formula	functional	remark	Schottky barrier to the valence band [eV]
Fm-3m TiN(100)/P6_3mc CdS(10-10) interface	ML-r2SCAN+rVV10 with HSE06 band edges	this method failed a lab check	2.1
P6_3/mmc Ti3Al(10-10)/I4/mmm Sr3Ti2O7(001) interface	ML-r2SCAN+rVV10 with HSE06 band edges	this method failed a lab check	3.5
P4/nmm HfSiS(001) on Fm-3m CaO(100)	ML-r2SCAN+rVV10 with HSE06 band edges	this method failed a lab check	1.0
P4/nmm ZrSiSe(001)/Cmcm InI(010) interface	ML-r2SCAN+rVV10 with HSE06 band edges	this method failed a lab check	0.0
Cmcm LaRh(001)/Pmn2_1 AgCd2GaS4(110) interface	ML-r2SCAN+rVV10 with HSE06 band edges	this method failed a lab check	1.9
Fm-3m Rh(110)/Fddd Sc2Te3(001) interface	ML-r2SCAN+rVV10 with HSE06 band edges	this method failed a lab check	0.1
Fm-3m NiSi2(110)/C2/m PaOBr3(10-1) interface	ML-r2SCAN+rVV10 with HSE06 band edges	this method failed a lab check	2.3
R-3m As(0001)/Cm ScAl3N4(010) [wurtzite (11-20)] interface, lattice match 2	ML-r2SCAN+rVV10 with HSE06 band edges	this method failed a lab check	2.5